Calculated results with some random noise added

Calculations on Sb at a substitutional site paired with a Ni interstitial in silicon-I with approximate hybrid DFT (HSE06) yield a binding energy (Fermi level in the middle of the gap, positive if bound) of -0.24 eV.
With approximate hybrid DFT (HSE06), we obtain for interstitial H next to interstitial H in wurtzite GaN (P63mc) an ε(+2/0) − E$_{v}$ of 1.26 eV.
With approximate hybrid DFT (HSE06), we obtain for C on N's site next to O on N's site in BN (F-43m) a binding energy ($\mathrm{C_{N}}^{0}$ + $\mathrm{O_{N}}^{+1}$ → ($\mathrm{C_{N}}$–$\mathrm{O_{N}}$)$^{+1}$, positive if bound) of -0.48 eV.
With approximate hybrid DFT (HSE06), we obtain for a F-on-O substitution paired with a Sr-on-Hf substitution in monoclinic hafnia (#14) (remark: the host may rearrange around F_O–Sr_Hf(+1)) an ε(+1/-1) − E$_{v}$ of 1.29 eV.
With approximate hybrid DFT (HSE06), we obtain for a C-on-O substitution paired with a C-on-O substitution in monoclinic gallium(III) oxide (remark: C_O–C_O(+6) may not be converged; the host may rearrange around C_O–C_O(+6); C_O(+5) may not be converged) a binding energy (Fermi level at the host's own trapped hole's level, positive if bound) of -5.64 eV.
With approximate hybrid DFT (HSE06), we obtain for B on Si's site next to Ga on Si's site in alpha-quartz SiO2 (P3221) a binding energy (Fermi level in the middle of the gap, positive if bound) of -1.07 eV.
Calculations on a P-on-Ge substitution paired with a F interstitial in zinc-blende SiGe (#216) (an ordered alloy) with approximate hybrid DFT (HSE06) (remark: F_i can rearrange into a lower defect) yield a binding energy ($\mathrm{P_{Ge}}^{+1}$ + $\mathrm{F_{i}}^{-1}$ → ($\mathrm{P_{Ge}}$–$\mathrm{F_{i}}$)$^{0}$, positive if bound) of 0.48 eV.
Calculations on an Al-on-Hf substitution paired with a N-on-O substitution in monoclinic HZO (HfZrO$_{4}$) (#7) (an ordered alloy) with approximate hybrid DFT (HSE06) (remark: the host may rearrange around Al_Hf–N_O(+6); Al_Hf–N_O(+6) may not be converged; the host may rearrange around Al_Hf(+1); the host may rearrange around N_O(+5); N_O(+5) may not be converged) yield a binding energy ($\mathrm{Al_{Hf}}^{+1}$ + $\mathrm{N_{O}}^{+5}$ → ($\mathrm{Al_{Hf}}$–$\mathrm{N_{O}}$)$^{+6}$, positive if bound) of 3.7 eV.